Predictions of a model fitted to DFT for known or invented materials

Calculations on TaMn₂NbV₂O₉ (Cc, monoclinic) with ML-r2SCAN+U yield a constant-volume specific heat capacity at 298 K of 0.463 J g⁻¹ K⁻¹.
With ML-r2SCAN, we obtain for Mo₂NiP₃ (C2/m, monoclinic) a calculated density of 6.81 g cm⁻³.
With ML-r2SCAN+rVV10 and r2SCAN, we obtain for AgMg₂AlO₄ (I4̄2m, tetragonal) a largest longitudinal piezoelectric charge coefficient of 4.8 pC/N.
Calculations on Sc₃Cu₂ (Amm2, orthorhombic) with ML-r2SCAN yield a −Re(ε)/Im(ε) at a wavelength of 633 nm of 0.45.
With ML-r2SCAN, we obtain for Ba₂Cu₂ZnO₂Se₂ (I4/mmm, tetragonal) a hole polaron stabilization energy of 68 meV.
Calculations on Cs₄SrHg₃F₁₂ (Im3̄m, cubic) with ML-r2SCAN + SOC yield a r2SCAN band gap with spin-orbit coupling of 2.06 eV.
With ML-r2SCAN+rVV10 and r2SCAN, we obtain for Li₁₄Ni₇Ge₂O₈F₁₈ (P2₁, monoclinic) a wavenumber of the highest-lying longitudinal polar phonon of 753 cm^-1.
With ML-r2SCAN, we obtain for PbTeF6 (P21/c) a vib. free energy (100 K) of 37.5 meV/atom.